Machine-learning estimates, not calculations

{"formula": "Cmcm ScSi(001) on I4/mmm Gd2BiO2(001)", "xc": "surrogate r2SCAN+rVV10", "work of separation [J m⁻²]": 1.8}
{"formula": "TiSi(110) [Pnma] deposited on MnF2(110) [P42/mnm]", "xc": "surrogate r2SCAN+rVV10", "remark": "this method failed a lab check: work of separation", "work of separation [J m⁻²]": 1.1}
{"formula": "TaN(100) [Fm-3m] deposited on Rb2TeCl6(100) [Fm-3m]", "xc": "surrogate r2SCAN+rVV10", "remark": "this method failed a lab check: work of separation", "work of separation [J m⁻²]": 0.5}
{"formula": "Pm-3m Ti3AlN(110) on Pnma ScAlO3(001)", "xc": "surrogate r2SCAN+rVV10", "remark": "this method failed a lab check: work of separation", "work of separation [J m⁻²]": 2.7}
{"formula": "Im-3m Mo(110) on Pnma GeSe(001)", "xc": "surrogate r2SCAN+rVV10", "remark": "this method failed a lab check: work of separation", "work of separation [J m⁻²]": 2.6}
{"formula": "TiAl(001) [P4/mmm] deposited on GaF3(11-20) [R-3c]", "xc": "surrogate r2SCAN+rVV10", "remark": "this method failed a lab check: work of separation", "work of separation [J m⁻²]": 3.4}
{"formula": "TaIr3(111) [Pm-3m] deposited on Pd2Si(0001) [P-62m]", "xc": "surrogate r2SCAN+rVV10", "work of separation [J m⁻²]": 4}
{"formula": "CoPt(100) [P4/mmm] deposited on ZnS(111)B [F-43m]", "xc": "surrogate r2SCAN+rVV10", "remark": "this method failed a lab check: work of separation", "work of separation [J m⁻²]": 1.8}
{"formula": "NaMgAs(001) [P4/nmm] deposited on CdSe(100) [F-43m]", "xc": "surrogate r2SCAN+rVV10", "work of separation [J m⁻²]": 0.7}
{"formula": "ZnSnO3(11-20) [R3c] deposited on LiBr(110) [Fm-3m]", "xc": "surrogate r2SCAN+rVV10", "work of separation [J m⁻²]": 0.9}
{"formula": "Pm-3m CoGa(110) on P6/mmm HfB2(0001)", "xc": "surrogate r2SCAN+rVV10", "work of separation [J m⁻²]": 4.6}
{"formula": "Pnma Cr3C2(100) on I4/mmm TiGa3(001)", "xc": "surrogate r2SCAN+rVV10", "work of separation [J m⁻²]": 4}
{"formula": "Sr(111) on NaTaO3(010) (orthorhombic perovskite structure)", "xc": "surrogate r2SCAN+rVV10", "remark": "this method failed a lab check: a work of adhesion's change between two substrates", "work of separation [J m⁻²]": 1}
{"formula": "Cr5B3(001) [I4/mcm] deposited on Ca2Ta2O7(100) [Fd-3m]", "xc": "surrogate r2SCAN+rVV10", "remark": "this method failed a lab check: work of separation", "work of separation [J m⁻²]": 2}
{"formula": "Cr5B3(101) [I4/mcm] deposited on ScSe(100) [Fm-3m]", "xc": "surrogate r2SCAN+rVV10", "work of separation [J m⁻²]": 2.5}
{"formula": "V3Sn(100) [Pm-3n] deposited on Ga2O3(10-11) [R-3c]", "xc": "surrogate r2SCAN+rVV10", "remark": "this method failed a lab check: work of separation", "work of separation [J m⁻²]": 3.1}
{"formula": "CuScO2(11-20) [P63/mmc] deposited on CsCl(100) [Pm-3m]", "xc": "surrogate r2SCAN+rVV10", "work of separation [J m⁻²]": 0.6}
{"formula": "KTaO3(100) [Pm-3m] deposited on MgI2(01-11) [P-3m1]", "xc": "surrogate r2SCAN+rVV10", "work of separation [J m⁻²]": 0.2}
{"formula": "Ta2GaC(0001) [P63/mmc] deposited on LaMg3(111) [Fm-3m]", "xc": "surrogate r2SCAN+rVV10", "work of separation [J m⁻²]": 3.2}
{"formula": "Ca(001) deposited on B-terminated ScB2(11−21) (aluminium diboride structure)", "xc": "surrogate r2SCAN+rVV10", "remark": "this method has passed no lab check, and failed one on pairs that react", "work of separation [J m⁻²]": 2.6}
{"formula": "La(001) deposited on LaAlO3(10−14) (rhombohedral perovskite structure)", "xc": "surrogate r2SCAN+rVV10", "remark": "this method failed a lab check: a work of adhesion's change between two substrates", "work of separation [J m⁻²]": 1.5}
{"formula": "Ag(001) deposited on ZnTiO3(10−14) (ilmenite structure)", "xc": "surrogate r2SCAN+rVV10", "remark": "this method failed a lab check: a work of adhesion's change between two substrates", "work of separation [J m⁻²]": 0.8}
{"formula": "Fm-3m La(110) on Fm-3m TiC(100)", "xc": "surrogate r2SCAN+rVV10", "work of separation [J m⁻²]": 2.2}
{"formula": "Lu(10-11) [P63/mmc] deposited on LuNiSb(110) [F-43m]", "xc": "surrogate r2SCAN+rVV10", "remark": "this method failed a lab check: work of separation", "work of separation [J m⁻²]": 2.5}